ML-r2SCAN gives amorphous SiO2/HfO2 with an oxide layer of 50% Na and 50% La (remark: a learned potential made the glass; this method failed a lab check; the HfO2 is largely crystalline) a threshold shift of -1.192 V. ML-r2SCAN with HSE06 band edges predicts that a Pt7Cu/InGaAs2(110) Schottky junction (remark: this method failed a lab check) has an electron barrier of -0.04 eV.